Machine-learning estimates, not calculations

HfO2 (Pca21), Cd_Hf-Sc_Hf pair by ML-estimated HSE06 => Fermi-level-dependent binding energy at the conduction band's bottom -0.26 eV
SiC, Mn on the C site paired with a C vacancy carrying total charge +2, 4H by ML-r2SCAN => migration barrier 4.53 eV
α-Al2O3, nearest-neighbor pair of Li replacing an Al atom and Be at an Al site by ML-predicted HSE06 (remark: shallow levels aren't counted) => energy of the 0/-1 transition above the valence band top 1.31 eV